K4CdO3 (space group Cc) by ML-r2SCAN+rVV10 → ΔH$_f$ -1.26 eV per atom
RbOH·H$_2$O (space group Cmc2$_1$, No. 36) by ML-r²SCAN → average lattice thermal conductivity κ$_L$ at 300 K without isotope scattering (Boltzmann transport equation, r2SCAN) 1.35 W/m-K
GaAsSb (Sb fraction 0.4375)/InAlSb (In fraction 0.0625) on a (001) InP substrate by ML-HSE06 + spin-orbit coupling (remark: this method failed a lab check) → valence band step from In$_{0.0625}$Al$_{0.9375}$Sb to GaAs$_{0.5625}$Sb$_{0.4375}$ -0.09 eV
FeNi$_3$(110) on K$_2$PtS$_2$(011) by ML-r2SCAN+rVV10 (remark: this method failed a lab check) → interfacial work of separation 1.28 J/m2
LiMgGe15C3N12 (space group P-1) by ML-r²SCAN → ΔH$_f$ -0.14 eV per atom
Ba$_3$Ni$_2$PtO$_9$ (space group Cm, No. 8), Ni-site vacancy (V$_{Ni}$) by ML-r2SCAN+rVV10 with HSE06 band edges (remark: further charges may be stable) → transition level ε(0/1−) measured from the VBM 1.30 eV
VS$_2$ (10-11) (space group R-3, No. 148) by ML-PBEsol → specific surface energy 0.36 J/m2
AgInSi$_2$As$_4$ (space group I-4, No. 82), Ag-site vacancy (V$_{Ag}$) by ML-r2SCAN with HSE06 band edges (remark: further charges may be stable) → transition level ε(0/1−) measured from the VBM 0.01 eV
Ir$_3$Sb$_2$Te$_6$ (space group P2/m, No. 10) by ML-r²SCAN → G 50 GPa
K(100) on ScAl$_3$C$_3$(10-10) by ML-r2SCAN+rVV10 with HSE06 band edges (remark: this method failed a lab check) → Schottky barrier to the conduction band 0.16 eV
NdCuMnTe3 (space group Cmcm), (010) surface, from the bulk band edges by ML-r²SCAN (remark: 4f levels left out) → IP 5.00 eV
W2OsN (space group P-6m2), (10-11) surface by ML-r²SCAN → vacuum work function 4.76 eV